CuGaIn2Nb3Te8 (space group Pmma, No. 51)
functional: ML-HSE
estimated energy gap: 0.00 eV

CaLaYScAl2Si2 (space group I4/m)
functional: ML-r²SCAN
ω_p: 2.30 eV

GeS monolayer in contact with V(100)
functional: ML-r2SCAN+rVV10 with HSE06 band edges
remark: this method failed a lab check
Φ_Bn: 1.16 eV

β-(InxGa1−x)2O3 (x = 0.125)–β-(AlxGa1−x)2O3 (x = 0.375) heterointerface, strained to β-Al0.5Ga1.5O3 (010)
functional: an ML model of a dielectric-dependent hybrid + spin-orbit coupling
remark: this method failed a lab check
ΔE_c (β-Al0.75Ga1.25O3 relative to β-In0.25Ga1.75O3): 1.07 eV